ML-r2SCAN with HSE06 band edges predicts that cadmium sulfide (10-10) covered by tungsten digermanide (remark: this method failed a lab check) has an electron barrier of 0.24 eV.
ML-r2SCAN with HSE06 band edges gives H-terminated diamond (110) covered by MgAg (remark: this method failed a lab check) an electron barrier of 4.80 eV.
ML-r2SCAN with HSE06 band edges gives In2AsP (001) covered by ditantalum boride (remark: this method failed a lab check) an electron barrier of 0.00 eV.
ML-r2SCAN with HSE06 band edges predicts that Ti4P3 on Si(001) (remark: this method failed a lab check) has an electron barrier of 0.34 eV.
ML-r2SCAN with HSE06 band edges predicts that H-terminated diamond (001) covered by IrSn2 (remark: this method failed a lab check) has an electron barrier of 4.91 eV.
ML-r2SCAN with HSE06 band edges gives AlGaN2 (10-10) covered by molybdenum monoboride (remark: this method failed a lab check) an electron barrier of 1.84 eV.
ML-r2SCAN with HSE06 band edges gives germanium (111) covered by Er5Ga3 (remark: this method failed a lab check; 4f levels left out) an electron barrier of 0.37 eV.
ML-r2SCAN with HSE06 band edges predicts that germanium (001) covered by niobium-tin (remark: this method failed a lab check) has an electron barrier of 0.52 eV.
ML-r2SCAN with HSE06 band edges predicts that zinc oxide (000-1) covered by trimolybdenum phosphide (remark: this method failed a lab check) has an electron barrier of 0.02 eV.
ML-r2SCAN with HSE06 band edges gives AuCu3 on InGaAs2(001) (remark: this method failed a lab check) an electron barrier of 0.02 eV.
ML-r2SCAN with HSE06 band edges predicts that diamond (111) covered by PdCu3 (remark: this method failed a lab check) has an electron barrier of 4.23 eV.
ML-r2SCAN with HSE06 band edges gives c-BN (110) covered by Zr3Ir (remark: this method failed a lab check) an electron barrier of 3.15 eV.
ML-r2SCAN with HSE06 band edges predicts that aluminum nitride (0001) covered by Nb3Ir (remark: this method failed a lab check) has an electron barrier of 2.68 eV.
ML-r2SCAN with HSE06 band edges predicts that zinc oxide (000-1) covered by dizirconium silicide (remark: this method failed a lab check) has an electron barrier of 0.13 eV.
ML-r2SCAN with HSE06 band edges predicts that AuZn on GaAs(001) (remark: this method failed a lab check) has an electron barrier of 0.82 eV.
ML-r2SCAN with HSE06 band edges gives YPb3 on Si(001), with segregated As (remark: this method failed a lab check) an electron barrier of 0.11 eV.
ML-r2SCAN with HSE06 band edges gives RhSn2 on InP(001) (remark: this method failed a lab check) an electron barrier of 0.40 eV.
ML-r2SCAN with HSE06 band edges predicts that ZrMo2 on GaN(0001) (remark: this method failed a lab check) has an electron barrier of 0.80 eV.
ML-r2SCAN with HSE06 band edges predicts that InAlP2 (110) covered by V3Sn (remark: this method failed a lab check) has an electron barrier of 0.99 eV.
ML-r2SCAN with HSE06 band edges predicts that gallium arsenide (001) covered by YGa2 (remark: this method failed a lab check) has an electron barrier of 0.40 eV.
ML-r2SCAN with HSE06 band edges gives TiGa3 on c-BN(110) (remark: this method failed a lab check) an electron barrier of 2.88 eV.
ML-r2SCAN with HSE06 band edges gives BaSi on diamond(110) (remark: this method failed a lab check) an electron barrier of 3.88 eV.
ML-r2SCAN with HSE06 band edges predicts that silicon (111) covered by VZn3, with interfacial S (remark: this method failed a lab check) has an electron barrier of 0.49 eV.
ML-r2SCAN with HSE06 band edges predicts that Lu on ZnSe(110) (remark: this method failed a lab check) has an electron barrier of 0.28 eV.
ML-r2SCAN with HSE06 band edges predicts that SiGe (001) covered by ScIn3 (remark: this method failed a lab check) has an electron barrier of 0.31 eV.
ML-r2SCAN with HSE06 band edges gives zinc telluride (001) covered by ScZn (remark: this method failed a lab check) an electron barrier of 1.01 eV.
ML-r2SCAN with HSE06 band edges gives AlGaN2 (10-10) covered by palladium monotelluride (remark: this method failed a lab check) an electron barrier of 2.20 eV.
ML-r2SCAN with HSE06 band edges gives gallium arsenide (001) covered by Hf2Ga (remark: this method failed a lab check) an electron barrier of 0.55 eV.
ML-r2SCAN with HSE06 band edges gives Mo3Ga on 6H-SiC(000-1) (remark: this method failed a lab check) an electron barrier of 1.37 eV.
ML-r2SCAN with HSE06 band edges gives CdZnTe2 (110) covered by V2Ga5 (remark: this method failed a lab check) an electron barrier of 0.62 eV.
ML-r2SCAN with HSE06 band edges predicts that silicon (001) covered by triiron silicide (remark: this method failed a lab check) has an electron barrier of 0.51 eV.
ML-r2SCAN with HSE06 band edges predicts that 4H-SiC (0001) covered by iridium ditelluride (remark: this method failed a lab check) has an electron barrier of 1.26 eV.